At the ML-DFT (r2SCAN) level, BiB2O4(OH) in #144 (at a temperature of 300 K) shows a lattice thermal conductivity (c) of 1.62 W/(m K). At the ML-DFT (r2SCAN) level, Sc3BiPd8Pt4 in #25 shows an interband ε2 (0.5 eV) of 68. According to ML-r2SCAN+rVV10, Sc4AsTe3 in Cmmm has a reflectance (550 nm) of 25.9 %. According to ML-DFT (r2SCAN), RhZrF6 in P-1 has a gap slope with pressure of -15 meV/GPa. At the ML-r2SCAN+U level, Li2FeBi(As2O7)2 in #1 shows a lead of parallel spins over the best other order of -4 meV per magnetic atom. According to ML-r2SCAN+rVV10, C6H12N2S4 in #12 has a mean sound speed of 2.23 km/s. At the ML-hybrid DFT (HSE06) level, K8Rb4I3Br6F3 in #2 shows a predicted least direct gap with spin-orbit coupling of 4.84 eV. According to ML-DFT (r2SCAN), Ga14AlSn in #38 has a states at Fermi level with spin-orbit coupling of 0.363 per eV per atom. According to ML-DFT (r2SCAN), Y3RuIr2 in #65 has a wavelength (dip in reflectance) of 432 nm. According to ML-r2SCAN+U shifted to the HSE06 gap, HoMn3V4O12 in #148 has a refractive index at 589 nm (along c) of 2.92. According to ML-DFT (r2SCAN), Li2InAgGeO5 in #62 has an electron Frohlich coupling of 1.56. At the ML-r2SCAN+rVV10 level, Sr2CoSb2 in Cmc21 shows an elastic constant (C12) of 26 GPa. At the ML-DFT (r2SCAN) level, BaSr2LaAl2Fe7Pt in #123 shows an absorption of a small sphere in water (700 to 1350 nm) of 5.93 μm²/μm³. At the ML-r2SCAN+rVV10 level, TiTa2Se6 in #12 shows an elastic constant (C11) of 64 GPa. According to ML-r2SCAN+rVV10, the SrO-ended cubic perovskite-structured SrTiO3(001)/TiAl(101) interface has a spacing of 2.33 Å. At the ML-r2SCAN+U level, Sc4UFeCuO12 in #148 shows a magnetisation of 0.182 T. According to ML-r2SCAN+rVV10, AgYP2S6 in #2 (at a temperature of 300 K) has a frequency below which heat is carried (50%) of 29.3 cm-1. At the ML-DFT (r2SCAN) level, Ga3BiB2O9 in #155 shows a largest clamped film e31f of 0.79 C/m². At the ML-DFT (r2SCAN) level, Zn3Bi4 in #12 shows a states at Fermi level of 0.406 per eV per atom. According to ML-DFT (r2SCAN), HgZn7Te8(2 1 0) surface in #216 (from the bulk band edges) has an electron affinity of 4.00 eV. At the ML-r2SCAN shifted to the HSE06 gap level, Ba3H5Br in #63 shows a refractive index at 589 nm of 2.00. According to ML-DFT (r2SCAN), Mg2PdCu6 in #164 has a density of 7.34 g/cm³. According to ML-DFT (r2SCAN), Hf2In13Ga4Ni4B3 in #38 has a magnetisation of 0.013 T. At the ML-r2SCAN shifted to the HSE06 gap + spin-orbit coupling level, ZnBe4Te5 in #4 shows a birefringence at long wavelengths of 0.0171.